Estimated by a model fitted to DFT

* tetragonal AgTaF$_6$(001) with a rock-salt NbN(100) overlayer: surrogate r2SCAN+rVV10 (remark: this method failed a lab check: work of separation) interface separation energy 0.84 J m-2
* tetragonal GeO$_2$(100) with a rhombohedral HgIn(11-20) overlayer: surrogate r2SCAN+rVV10 (remark: this method failed a lab check: work of separation) interface separation energy 0.58 J m-2